All values below are estimates from a machine-learned model of what the named method would give, not calculations or measurements. Some random noise has been added.

The neutral binding energy (referenced to the two isolated neutral defects, positive if pairing is favoured) for the Li-on-Hf substitution adjacent to the Li-on-Hf substitution in HfO2 (Pca21), according to ML-predicted HSE06, is about 0.4 eV.
Our ML-predicted HSE06 estimate of the pair stabilization energy (energy saved by combining two neutral defects into a neutral complex) for Hf0.5Zr0.5O2 in hafnia's polar orthorhombic form, with Hf and Zr in alternate (001) planes containing a single S interstitial and the Zn-on-Hf substitution as nearest neighbours is 3.2 eV.
ML-predicted HSE06 defect-pair binding energy (all species neutral, positive for attraction) for a defect pair in SiC (P63mc) with Ta at a site normally held by Si next to an interstitial Mn atom: 1.33 eV.
In the ML-predicted HSE06 description of hafnon, HfSiO4 in which a single Si vacancy has captured the Co interstitial, the association energy (energy released on pairing, with all species neutral) is 10.7 eV.
System: the 1NN complex of substitutional Na on the Cu site with the Hf_Cu substitutional defect in Cu2O (remark: all defects neutral); functional: ML-predicted HSE06; binding energy: 0.8 eV.
The binding energy (cost of moving the two defects far apart, all species neutral) for Sc at an interstitial site and the Zr_In substitutional defect in adjacent positions in the In0.5Ga0.5As, with In and Ga in alternate (001) planes (the real alloy is mostly random) lattice, according to ML-predicted HSE06, is 0.1 eV.
The ML-predicted HSE06 value of the defect-pair binding energy for a vacant S site and the Ni_Mo substitutional defect on neighbouring sites in MoS2 (P63/mmc) (remark: all defects neutral) is about 2.6 eV.
The ML-predicted HSE06 pair binding energy for the nearest-neighbour pair of C substituting for O and Sr substituting for Al in θ-Al2O3 (remark: all defects neutral) is about 0.9 eV.
Density functional theory with ML-predicted HSE06 puts the defect-pair binding energy for the Ge_W substitutional defect and an adsorbed B atom in adjacent positions in the monolayer WS2 lattice (remark: all defects neutral) at 4.7 eV.
For reference, the ML-predicted HSE06 pair binding energy (energy of the isolated neutral defects minus that of the neutral pair) for substitutional Si on the F site next to a vacancy left by a missing Ca atom in fluorite CaF2 is about 7.3 eV.
ML-predicted HSE06 binding energy for the first-neighbour pair formed by an interstitial Cu atom and substitutional Bi on the W site in WS2 (P63/mmc) (remark: all defects neutral): about 1.98 eV.
For the 1NN complex of one F atom in an interstitial position with an interstitial Co atom in rutile TiO2, we find the ML-predicted HSE06 pair stabilization energy (energy saved by combining two neutral defects into a neutral complex) to be about 3.5 eV.
For one Hf atom in place of a host Ce atom in the first coordination shell of Nb on the Ce sublattice in CeO2 (Fm-3m), the ML-predicted HSE06 neutral-pair binding energy (positive when the pair is more stable than its separate neutral parts) is 0.9 eV.
With exchange and correlation described by ML-predicted HSE06, the binding energy (neutral pair relative to its separate neutral parts, positive if bound) for Li at a site normally held by W directly beside the W monovacancy in monolayer WSe2 is 1.0 eV.
The ML-predicted HSE06 pair binding energy (energy of the isolated neutral defects minus that of the neutral pair) for Zn substituting for Si immediately neighbouring an extra Na atom between lattice sites in Si2N2O is 5.9 eV.
With ML-predicted HSE06, the defect binding energy (pair and separate parts all uncharged, positive means bound) for the nearest-neighbour pair of the Sr_Mg substitutional defect and one N atom in place of a host O atom in MgO is 0.3 eV.
